Surrogate-model predictions

- cubic BaO (100) covered by tetragonal NbAs (001): ML-predicted r2SCAN+rVV10 (remark: this method failed a lab check: work of separation) work of separation 1.43 J/m²
- L12 VRh₃ (110) covered by hexagonal YGa₂ (0001): ML-predicted r2SCAN+rVV10 work of separation 4.11 J/m²
- orthorhombic KO (010) covered by hexagonal NbN (10-12): ML-predicted r2SCAN+rVV10 (remark: this method failed a lab check: work of separation) work of separation 3.62 J/m²
- fcc Pt (100) covered by monoclinic MoO₂ (010): ML-predicted r2SCAN+rVV10 work of separation 1.82 J/m²
- cubic Ca₃SnO (110) covered by γ-AgI (110): ML-predicted r2SCAN+rVV10 work of separation 1.48 J/m²
- hexagonal Ti (10-11) covered by hexagonal HfB₂ (0001): ML-predicted r2SCAN+rVV10 work of separation 6.98 J/m²
- cubic ScNiSb (110) covered by hexagonal Nb₃Se₄ (10-10): ML-predicted r2SCAN+rVV10 (remark: this method failed a lab check: work of separation) work of separation 1.28 J/m²
- cubic SrMnO₃ (110) covered by cubic TiW (110) [bcc (110)]: ML-predicted r2SCAN+rVV10 (remark: this method failed a lab check: work of separation) work of separation 3.81 J/m²
- cubic CoSi (110) covered by cubic ThN (100): ML-predicted r2SCAN+rVV10 work of separation 2.34 J/m²
- CuAu (101)/anatase-structured TiO₂ (101) interface: ML-predicted r2SCAN+rVV10 (remark: this method failed a lab check: a work of adhesion's change between two substrates) work of separation 0.65 J/m²
- Pb (111)/Al₂SiO₅ (001) interface: ML-predicted r2SCAN+rVV10 (remark: this method failed a lab check: a work of adhesion's change between two substrates) work of separation 0.44 J/m²
- paraelectric BaAl₂O₄ (10-10) covered by trigonal TiSe₂ (0001): ML-predicted r2SCAN+rVV10 (remark: this method failed a lab check: work of separation) work of separation 0.43 J/m²
- Pm-3n Mo3Ge(100) on Pm-3m YAg(100): ML-predicted r2SCAN+rVV10 work of separation 3.45 J/m²
- hexagonal Ru (10-10) covered by hexagonal Cd (0001): ML-predicted r2SCAN+rVV10 work of separation 2.82 J/m²
- Fm-3m Pt(100) on Fd-3m Si(100): ML-predicted r2SCAN+rVV10 (remark: this method failed a lab check: work of separation) work of separation 5.67 J/m²
- Pm-3m CoAl(110) on R-3m Sr2NBr(10-14): ML-predicted r2SCAN+rVV10 (remark: this method failed a lab check: work of separation) work of separation 1.15 J/m²